Properties predicted by machine learning for real and hypothetical materials (not first-principles results)

When the (100) surface of monoclinic O3 Sr1 Te1 [P2_1/c] (from the bulk band edges) is calculated with ML-r2SCAN meta-GGA, the ionisation energy is 5.63 eV.

When Ba4As2O(001) on InAs(110) is calculated with ML-r2SCAN+rVV10 with HSE06 band edges, the valence-band offset (Ba4As2O minus InAs) is 0.14 eV.

We ran ML-r2SCAN, quasi-harmonic to first order on Ni2SiO4 spinel and found that its r2SCAN-calculated average linear thermal expansivity at T = 300 K is 5.8 ppm/K.

We ran ML-r2SCAN+U+rVV10 on cubic C1 Cs2 F6 Li1 [Fm-3m] and found that its effective mass of electrons is 11.7 m₀.